# Estimates from a network trained on simulations for real and hypothetical materials

ML-RPBE run on Cu11Y3(123) in Immm finished: RPBE-calculated hydrogen adsorption energy ΔE_H* = -0.5 eV